Estimated by a model fitted to DFT

* Fd-3m TiW(100) [bcc (100)] on I4/mmm Na4OI2(001): estimated r2SCAN+rVV10 (remark: this method failed a lab check: work of separation) interfacial work of separation 0.59 J/m^2
* orthorhombic YGe(010)/orthorhombic Cu<sub>2</sub>GeTe<sub>3</sub>(010) junction: estimated r2SCAN+rVV10 interfacial work of separation 1.43 J/m^2
* tetragonal Hf<sub>2</sub>Si(211)/orthorhombic Pd<sub>7</sub>Se<sub>4</sub>(110) junction: estimated r2SCAN+rVV10 interfacial work of separation 3.6 J/m^2
* orthorhombic IrSi(101)/hexagonal CaTa<sub>4</sub>O<sub>11</sub>(10-12) junction: estimated r2SCAN+rVV10 (remark: this method failed a lab check: work of separation) interfacial work of separation 1.79 J/m^2
* Pt(111)–lithium niobate-structured LiTaO<sub>3</sub>(10−10) interface: estimated r2SCAN+rVV10 (remark: this method failed a lab check: a work of adhesion's change between two substrates) interfacial work of separation 1.17 J/m^2
* Pm-3m HoTl(110) on Fm-3m Pd(110): estimated r2SCAN+rVV10 interfacial work of separation 4.08 J/m^2
* orthorhombic BeSiN<sub>2</sub>(010)/cubic ZrO<sub>2</sub>(110) junction: estimated r2SCAN+rVV10 interfacial work of separation 2.15 J/m^2
* tetragonal Sn(101)/orthorhombic Rh<sub>2</sub>O<sub>3</sub>(001) junction: estimated r2SCAN+rVV10 (remark: this method failed a lab check: work of separation) interfacial work of separation 2.33 J/m^2